# Learned estimates of DFT results for known or invented materials

We ran ML-r2SCAN on Sc<sub>6</sub>MnAl<sub>8</sub>Zn<sub>8</sub>W (No. 160) and found that its plasma energy ħω_p is 2.39 eV.